Neural-network predictions for materials that may not exist (not calculations).

CaCu2Zn5 [Immm]
functional: ML-r2SCAN meta-GGA
resistivity times mean free path along worst axis: 12.2 ×10⁻¹⁶ Ω m²